ML estimates for possibly hypothetical materials (not first-principles results)

ML-r2SCAN meta-GGA gives the BiSi/a-ZrO₂ interface (remark: a learned potential made the glass; this method failed a lab check) an effective work function (EWF) of 4.2 eV.
ML-r2SCAN+rVV10 with HSE06 band edges gives cobalt (0001)/monolayer bismuth oxychloride (remark: this method failed a lab check) an electron barrier height of -0.3 eV.
ML-r2SCAN+rVV10 with HSE06 band edges predicts that Hf₂N₂S (011̄1) [P3̄m1] covered by magnesium tungstate (110) [P2/c], coincidence cell 2 has a VBM of MgWO₄ relative to Hf₂N₂S of -3.4 eV.
ML-HSE06 hybrid DFT predicts that the (010) surface of Al4Zn4As4SeS3 in P21/m (from the bulk band edges) has a VBM depth below vacuum of 5.8 eV.